# Values estimated by a neural network for materials that may not exist (not calculations)

crystal & symmetry & case & theory & remark & result \\
\hline
SrZr$_{2}$Zn$_{3}$S$_{2}$ & No. 131 & - & ML-DFT (r2SCAN) & - & estimated band gap 0.0 eV \\
CaO (quicklime) & No. 225 & neodymium at an interstitial site (Nd$_{i}$) & ML-hybrid DFT (HSE06) & further charges may be stable; 4f levels left out & transition level above valence band (+1/0) 4.9 eV \\
V2CTe & P63/mmc & (10-10) surface & ML-RPBE & - & adsorption energy of O by RPBE -0.4 eV \\
(131) HfTi$_{2}$Ge surface & No. 63 & - & ML-r2SCAN+rVV10 & - & work function 4.2 eV \\
amorphous Ti$_{0.5}$Y$_{0.5}$O$_{1.27}$P$_{0.32}$ on 4H-SiC & - & - & ML-r2SCAN with hybrid band edges & a learned potential made the glass; this method failed a lab check & electron barrier -0.1 eV \\
CaY2HfSb4 & P2/m & - & ML-DFT (r2SCAN) & - & energy of formation -1.1 eV/atom \\
(10$\bar{1}$0) Mo$_{3}$W$_{9}$O$_{8}$ surface & No. 167 & - & ML-DFT (r2SCAN) & - & work function 4.7 eV \\
CdMgTe (56.25% Cd)/Hg$_{0.375}$Cd$_{0.625}$S$_{0.3125}$Te$_{0.6875}$ interface on MgTe(001) & - & - & ML-HSE06+SOC & this method failed a lab check & electron barrier from the first layer into the second -1.1 eV \\
Mg2Er on Si(001) & - & - & ML-r2SCAN with HSE06 band edges & this method failed a lab check; 4f levels left out & electron barrier 0.1 eV \\
CaCN$_{2}$ (11$\bar{2}$0) (R$\bar{3}$m) on a LaAlO$_{3}$ (11$\bar{2}$0) (R$\bar{3}$c) substrate & - & - & ML-r2SCAN+rVV10 with HSE06 band edges & - & valence offset (film less substrate) 1.0 eV \\
AgMg (110) on a β-NaFeO2-structured MgSiN$_{2}$ (010) substrate & - & - & ML-r2SCAN+rVV10 & this method failed a lab check & work of separation 1.4 J/m² \\
Tl3In(SO4)4F4 & P-1 & - & ML-r2SCAN+rVV10 & - & hole mass 6 m_e \\